ML estimates for real and hypothetical materials (not simulated directly):

## Pu₂CoCuI₂Cl₂ [P6₃mc]
ML-r2SCAN+rVV10 results
separation between the lowest conduction band and the next one of the same spin: 0.01 eV

## VIn₄Ga₂IrO₁₂ [R3]
ML-r2SCAN+U results
separation between the lowest conduction band and the next one of the same spin: 0.92 eV

## FeInZrO₆ (iron indium zirconium oxide) [P3̄1c]
ML-r2SCAN+U results
separation between the lowest conduction band and the next one of the same spin: 0.01 eV

## MnGa2I2Cl6 [C2/m]
ML-r2SCAN+U+rVV10 results
separation between the lowest conduction band and the next one of the same spin: 0.31 eV

## Li₂Ni₆O₇ (lithium nickel oxide) [R3̄m]
ML-r2SCAN+U results
separation between the lowest conduction band and the next one of the same spin: 0.07 eV

## Rb6La4HfMnS12 [P21]
ML-r2SCAN+rVV10 results
separation between the lowest conduction band and the next one of the same spin: 0.03 eV

## CuC(NbO₄)(OH) [P1̄]
ML-r2SCAN+U results
separation between the lowest conduction band and the next one of the same spin: 0.13 eV

## CaCo₇F₁₆ (calcium cobalt fluoride) [R3̄m]
ML-r2SCAN+U results
separation between the lowest conduction band and the next one of the same spin: 0.02 eV

## AgTaIrO₆ (silver tantalum iridium oxide) [P3̄1c]
ML-DFT-r2SCAN results
separation between the lowest conduction band and the next one of the same spin: 0.01 eV

## CuAu₃Cl₉ (copper gold chloride) [C222₁]
ML-DFT-r2SCAN results
separation between the lowest conduction band and the next one of the same spin: 0.03 eV

## Cs₃CeF₆ (cesium cerium fluoride) [P1̄]
ML-DFT-r2SCAN results
separation between the lowest conduction band and the next one of the same spin: 0.42 eV

## SrUCl₆ (strontium uranium chloride) [R3̄]
ML-r2SCAN+U results
separation between the lowest conduction band and the next one of the same spin: 0.02 eV

## CsPuGe2S7 [P21/c]
ML-r2SCAN+rVV10 results
separation between the lowest conduction band and the next one of the same spin: 0.00 eV

## CsBaCrF₆ (cesium barium chromium fluoride) [Imma]
ML-r2SCAN+U results
separation between the lowest conduction band and the next one of the same spin: 0.19 eV

## K₂NbVS₄ (potassium niobium vanadium sulfide) [Fddd]
ML-r2SCAN+rVV10 results
separation between the lowest conduction band and the next one of the same spin: 0.04 eV

## HfMnCl₆ (hafnium manganese chloride) [P3̄1c]
ML-r2SCAN+U+rVV10 results
separation between the lowest conduction band and the next one of the same spin: 0.00 eV

## Nd₂NiO₄ (neodymium nickel oxide) [I4/mmm]
ML-r2SCAN+U results
separation between the lowest conduction band and the next one of the same spin: 1.36 eV

## Rb3Rh3NpSe8 [R-3m]
ML-DFT-r2SCAN results
separation between the lowest conduction band and the next one of the same spin: 0.15 eV

## EuCuYS₃ (europium copper yttrium sulfide) [Cmcm]
ML-DFT-r2SCAN results
separation between the lowest conduction band and the next one of the same spin: 0.28 eV

## PuSrI₆ (plutonium strontium iodide) [C2/m]
ML-r2SCAN+U+rVV10 results
separation between the lowest conduction band and the next one of the same spin: 0.08 eV

## Ag6NiF8 [R-3]
ML-r2SCAN+U results
separation between the lowest conduction band and the next one of the same spin: 2.30 eV

## Ca₅Mn₅Se₂S₃O₅ [P1̄]
ML-DFT-r2SCAN results
separation between the lowest conduction band and the next one of the same spin: 0.12 eV

## Zn₃Ni₃PtO₈ (zinc nickel platinum oxide) [P2₁2₁2₁]
ML-r2SCAN+U results
separation between the lowest conduction band and the next one of the same spin: 0.14 eV

## Ba₃Fe₂O₈ (barium iron oxide) [R3̄m]
ML-r2SCAN+U results
separation between the lowest conduction band and the next one of the same spin: 0.10 eV

## NiIrTeO₆ [P4/m]
ML-r2SCAN+U results
separation between the lowest conduction band and the next one of the same spin: 0.03 eV

## Cs₂LiRuBr₆ (cesium lithium ruthenium bromide) [P3̄m1]
ML-r2SCAN+rVV10 results
separation between the lowest conduction band and the next one of the same spin: 1.10 eV

## Mg2Co3CrO8 [R-3m]
ML-DFT-r2SCAN results
separation between the lowest conduction band and the next one of the same spin: 0.03 eV

## CuSiO₃ [Cmc2₁]
ML-r2SCAN+U results
separation between the lowest conduction band and the next one of the same spin: 0.01 eV

## ScCrTeO6 [P-31c]
ML-r2SCAN+U results
separation between the lowest conduction band and the next one of the same spin: 0.02 eV

## Fr3MnNiO4 [R-3m]
ML-DFT-r2SCAN results
separation between the lowest conduction band and the next one of the same spin: 0.03 eV

## K₃GdNp₂Se₆ (potassium gadolinium neptunium selenide) [P4bm]
ML-r2SCAN+rVV10 results
separation between the lowest conduction band and the next one of the same spin: 0.04 eV

## KTlCoBr4 [I-4]
ML-r2SCAN+U+rVV10 results
separation between the lowest conduction band and the next one of the same spin: 0.03 eV